Estimates for ideal, clean interfaces

CaCu5-type YCo$_5$(0001) on a trigonal TiTe$_2$(0001) substrate was studied in estimated r²SCAN+rVV10, where its ideal work of separation equals 1.7 J m⁻². bcc W(100) on a PbFCl-type LaSF(001) substrate was studied in estimated r²SCAN+rVV10 (remark: this method failed a lab check: work of separation), where its ideal work of separation equals 2.01 J m⁻². tetragonal WSi$_2$(001) on an AlB2-type ThNi$_2$(0001) substrate was studied in estimated r²SCAN+rVV10, where its ideal work of separation equals 4.6 J m⁻². Within estimated r²SCAN+rVV10, orthorhombic RbO(001) on a cubic BAs(110) substrate is found to have an ideal work of separation of 0.35 J m⁻².